# Estimates from a network trained on simulations (not first-principles results)

With ML-r2SCAN meta-GGA, we obtain for the (0001) surface of Ta9S16 in P63mc a surface formation energy of 0.38 J/m².
With ML-HSE06 hybrid DFT, we obtain for ordered Rb0.8Na0.2I in Immm a predicted bandgap of 4.74 eV.
With ML-r²SCAN+rVV10, we obtain for a-(Al2O3)0.681(GeO2)0.319 (remark: a learned potential made the glass) an elastic modulus of 148 GPa.
With ML-HSE06 hybrid DFT, we obtain for the (331) surface of Cs2TiF6 in Fm-3m (from the bulk band edges) an ionization energy of 9.97 eV.
With ML-HSE06 hybrid DFT, we obtain for CuLaKO3 in C2/m a predicted bandgap of 3.17 eV.
With ML-r2SCAN meta-GGA, we obtain for Zr17La2 in R-3m an intraband plasma energy at the r2SCAN level of 2.48 eV.
Calculations on VTi3O8 in C222 with ML-r2SCAN meta-GGA yield a bulk elastic modulus of 182 GPa.
Calculations on RbAlSi in P63/mmc with ML-r2SCAN meta-GGA yield a predicted bandgap of 0.22 eV.
With ML-r²SCAN+rVV10 with HSE06 band edges, we obtain for interstitial W in LaCu3Te3 in R-3 (remark: further charges may be stable) an acceptor ionization energy (0/-) of 0.73 eV.
With ML-DD-RSH-CAM with spin-orbit coupling, we obtain for GaAuBaSe3 in P2_1 a predicted bandgap of 2.68 eV.
With ML-HSE06, on the structure from r²SCAN, we obtain for Ac4Dy6O15 in P21 an electronic contribution to the relative permittivity at the HSE06 level of 3.75.
With ML-r2SCAN meta-GGA, we obtain for the VIr3/Si(001) metal-semiconductor junction, with interfacial Al a γ_int of -0.20 J/m².
With ML-HSEsol, we obtain for SrGeN2 in Pnnm (remark: without LO-TO splitting) a highest Γ-point phonon frequency of 871 cm⁻¹.
Calculations on P63mc CdSe(10-10) on P42/mnm TiO2(101), fit 2 with ML-r²SCAN+rVV10 with HSE06 band edges yield a valence-band edge of CdSe above that of TiO2 of 1.62 eV.
With ML-r²SCAN+U, we obtain for MoZrSr2O6 in R3 a predicted bandgap of 1.27 eV.
With ML-r2SCAN meta-GGA, we obtain for VCoCuIn in I-4 a plasma frequency of 1.81 eV.